Estimates from a network trained on simulations (not calculations).

Formula & Symmetry & System & Functional & Remark & Result \\
\hline
Zn$_x$Cd$_{1-x}$Te (x = 0.625)/GaSb grown on Zn$_{0.75}$Cd$_{0.25}$Te(001) & - & - & ML-HSE06+SOC & this method failed a lab check & electron barrier from the first layer into the second -0.41 eV \\
HfNb$_3$Se$_6$ & P6$_3$22, hexagonal & - & ML-HSE06 & - & predicted band gap 0.00 eV \\
ScSbTe$_3$ & Pnma, orthorhombic & Si-on-Sc substitution (Si$_{\mathrm{Sc}}$), defect formation energy minimized over growth conditions & ML-r2SCAN+rVV10 with HSE06 band edges & further charges may be stable & formation energy with Fermi level in mid gap 0.85 eV \\
amorphous Mg59Ta39Ti2 oxide & - & - & ML-r2SCAN & a learned potential made the glass & formation energy -2.93 eV/atom \\